At the ML-r²SCAN level, YSbON2 (space group Pbam) shows an effective mass of a hole (m*h) of 1.15 m_0.

At the ML-r2SCAN with HSE06 band edges level, Rh_i in As1 Rh1 S3 (space group No. 62) (at the defect's most favorable μ limit) (remark: further charges may be stable) shows a formation energy for EF in the middle of the band gap of 2.03 eV.

At the ML-r²SCAN level, the (01-12) surface of Ta2CAs2 (space group R-3m) shows a surface energy per unit area of 0.70 J/m^2.

According to ML-r²SCAN, Va_O^× in Be1 O5 Ta1 Y1 (space group No. 15) (O-rich growth conditions) has a defect formation energy of 6.68 eV.